Approximate values from a learned model for real and hypothetical materials:

formula & space group & system & theory & remark & result \\
\hline
ZnGeAs2 & I-42d & Tb on Zn's site & ML-r2SCAN with HSE06 band edges & further charges may be stable; 4f levels left out & E(0/+1) - E_VBM 1.02 eV \\
amorphous Ge31Si13Sb8S37Te11 & - & - & ML-r2SCAN+D3 & a learned potential made the glass & form. energy -0.21 eV/atom \\
GaNi2Sn4 & C2/m & (001) surface & ML-r²SCAN & - & CH3 adsorption energy using the regularized-restored SCAN (r²SCAN) functional 0.75 eV \\
CrTaO4 & C2/m & - & ML-r2SCAN+U & without LO-TO splitting & ω_max(Γ) 902 cm⁻¹ \\
La0.5Bi0.5Al0.75Sc0.25O3/barium titanate heterojunction on a (001) LaScO3 substrate & - & - & an ML model of a dielectric-dependent hybrid + spin-orbit coupling & this method failed a lab check & valence band offset Ev(La0.5Bi0.5Al0.75Sc0.25O3) − Ev(BaTiO3) 0.07 eV \\
Rb8Ta6O19 & #87 & - & ML-r²SCAN & - & effective mass of a hole (m*h) 15.2 m₀ \\
CaGe2S5 & Amm2 & - & ML-r2SCAN+rVV10 & - & G-modulus 14.6 GPa \\
strontium titanate/CaZrxTi1−xO3 (x = 0.75) heterojunction on a (001) LSAT substrate & - & - & an ML model of a dielectric-dependent hybrid + spin-orbit coupling & this method failed a lab check & conduction band offset Ec(CaZr0.75Ti0.25O3) − Ec(SrTiO3) 1.00 eV \\
SbB2O2F5 & #2 & (01-1) face, from the bulk band edges & ML-HSE & - & E_vac − E_VBM 8.85 eV \\
F-43m gallium nitride (110) grown on Pnma tin selenide (100), coincidence cell 2 & - & - & ML-r2SCAN+rVV10 with HSE06 band edges & - & valence band offset Ev(GaN) − Ev(SnSe) -1.55 eV \\
amorphous Co74Nb26 & - & - & ML-r²SCAN & a learned potential made the glass & energy of formation from the elements 0.08 eV/atom \\
crystalline Al3Ti on amorphous HfO2 & - & - & ML-r²SCAN & a learned potential made the glass & unrelaxed work of separation 2.23 J m⁻² \\